Rough figures, taken from calculations and perturbed at random.

Here the binding energy (positive if they attract) (Sn_Ga(+1) + W_In(+3) → Sn_Ga–W_In(+4)) for Sn on Ga's site next to W on In's site in InGaZnO4 (P2/m, an ordered alloy) (remark: Sn_Ga–W_In(+4) can rearrange into a lower defect; Sn_Ga–W_In(+4) may not be converged; W_In(+3) may not be converged) is given by approximate PBE0 as -0.8 eV.
Within approximate HSE, the binding energy (positive if they attract) (Sn_Hf(0) + O_i(-2) → Sn_Hf–O_i(-2)) for a pair made of a native O interstitial and Sn at the Hf position in monoclinic HfO2 comes to 0.14 eV.
As for a pair made of a substitutional Al dopant and a substitutional Al dopant in diamond (C), the binding energy (positive if they attract) (Al_C(0) + Al_C(+1) → Al_C–Al_C(+1)) with approximate HSE comes out at 3.4 eV.
Based on approximate HSE, the binding energy (positive if they attract) (Fermi level at the conduction band's bottom) for B on Ga's site next to interstitial Be in wurtzite GaN (P63mc) is estimated at 1.69 eV.
The approximate r²SCAN prediction for the binding energy (positive if they attract) (P_Si(+1) + v_Si(-4) → P_Si–v_Si(-3)) of a pair made of the Si vacancy and P at the Si position in quartz (O2Si) (P3221) (remark: P_Si–v_Si(-3) may not be converged; v_Si(-4) may not be converged) is about 3.90 eV.
Next is a pair made of Mg at the Si position and Al at the Si position in 4H-CSi, where approximate HSE puts the binding energy (positive if they attract) (Fermi level at the conduction band's bottom) at -1.4 eV.
Entry for a pair made of a substitutional B dopant and a substitutional Al dopant in cubic diamond (C): approximate HSE binding energy (positive if they attract) (Fermi level at mid-gap) = about -1.85 eV.
Result for a vacancy of O next to a vacancy of O in wurtzite ZnO (P63mc) (remark: v_O–v_O(+4) may not be converged), approximate PBE0 level, binding energy (positive if they attract) (v_O(+2) + v_O(+2) → v_O–v_O(+4)): -2.03 eV.
The approximate r²SCAN number for the binding energy (positive if they attract) (Cd_Ga(-1) + Mn_Ga(0) → Cd_Ga–Mn_Ga(-1)) of a pair made of Mn at the Ga position and Cd at the Ga position in wurtzite GaN (P63mc) is 0.07 eV.
